Machine-learning estimates, not calculations

Crystal & Space group & System & Functional & Remark & Result \\
\hline
hafnon (HfSiO4) & - & silicon-site vacancy complexed with an iron atom occupying a silicon lattice site & estimated HSE06 & - & Eb ((Fe_Si–V_Si)[6-] from Fe_Si[2-] + V_Si[4-], > 0 is attractive) -2.04 eV \\
cubic ZnS & F-43m & interstitial beryllium (Be_i) diffusion, zinc-blende, +2 charge state & ML-estimated r2SCAN & - & migration barrier 0.82 eV \\
polar orthorhombic HfO2 & Pca21 & interstitial iron complexed with a zirconium atom occupying a hafnium lattice site & ML-predicted HSE06 & shallow levels aren't counted & donor level (+/0) above Ev 3.6 eV \\
4H-SiC & P63mc & silicon-site vacancy complexed with a bismuth atom occupying a silicon lattice site & ML-estimated HSE06 & - & Eb ((Bi_Si–V_Si)[3-] from Bi_Si[-] + V_Si[2-], > 0 is attractive) 1.59 eV \\
hexagonal ZnO & P63mc & interstitial palladium (Pd_i) diffusion, wurtzite, +2 charge state & estimated r2SCAN & - & migration barrier 0.91 eV \\
tetragonal rutile SnO2 & - & fluorine atom occupying an oxygen lattice site complexed with a silver atom occupying a tin lattice site & ML-predicted HSE06 & - & Eb (neutral defects, > 0 is attractive) 3.01 eV \\
alpha-quartz SiO2 & P3221 & iron atom occupying a silicon lattice site complexed with a carbon atom occupying a silicon lattice site & ML-HSE06 & shallow levels aren't counted & double donor level (2+/+) above Ev 0.07 eV \\
wurtzite GaN & - & bromine atom occupying a nitrogen lattice site complexed with a barium atom occupying a gallium lattice site & ML-estimated HSE06 & - & Eb (neutral defects, > 0 is attractive) 2.98 eV \\
alpha-Al2O3 & R-3c & tellurium atom occupying an oxygen lattice site complexed with a tellurium atom occupying an oxygen lattice site & surrogate HSE06 & - & Eb ((Te_O–Te_O)[4+] from Te_O[2+] + Te_O[2+], > 0 is attractive) 0.45 eV \\
monoclinic ZrO2 & P21/c & gallium atom occupying a zirconium lattice site complexed with an arsenic atom occupying a zirconium lattice site & ML-estimated HSE06 & - & Eb ((As_Zr–Ga_Zr)[+] from As_Zr[+] + Ga_Zr[0], > 0 is attractive) 0.48 eV \\
rutile TiO2 & - & carbon atom occupying a titanium lattice site complexed with an aluminum atom occupying a titanium lattice site & ML-predicted HSE06 & - & Eb ((Al_Ti–C_Ti)[3-] from Al_Ti[-] + C_Ti[2-], > 0 is attractive) 0.13 eV \\
cubic MgO & Fm-3m & interstitial copper (Cu_i) diffusion, rock-salt, neutral & ML-predicted r2SCAN & - & migration barrier 0.3 eV \\